Estimates, from a fitted model

# ML-estimated band-gap energy [eV]; ML-estimated bulk modulus [GPa]; ML-estimated Debye temperature Θ_D [K]; ML-estimated polycrystalline Young's modulus [GPa]; ML-estimated room-temperature thermal conductivity [W/m·K]
hexagonal Co1 Gd1 O3 (#185), 1.44 170 453 220 5.5
Nd2S0.05O2.95, 4.72 140 365 137 2.85
Ag2Ge0.8Ti0.2F2S2O6, 3.03 31 236 32.8 0.78
Ti0.3Ge0.7I2, 1.52 17 129 22.7 0.77
orthorhombic CsF3 (caesium trifluoride) (#62), 3.75 14 143 14.9 0.71
Ag1 Ba1 La1 Se3, 2.27 45 205 61 0.93
K3Sb0.9P0.1, 1.05 14 177 17.0 0.97
Cd0.2Mg0.8MoO4, 4.42 76 375 81 2.20
In2.25Ga0.75AlSb4 (I-42m), 0.66 51 233 64 3.92
orthorhombic Ba1 Eu2 O10 Ti3 (#21), 2.71 150 456 206 2.10
Cu1.9Pd0.02O0.78N0.3, 1.90 100 250 63 3.02
La1 Nb3 S6, 0.68 90 359 124 3.11
MgLa2O4, 5.06 130 452 186 3.31
I1 Li3 O1, 4.96 41 349 69 1.96
CaH3C8O4, 3.41 29 379 36.7 3.64
CaMg1.9Sr0.1AlN3, 3.54 120 639 186 4.16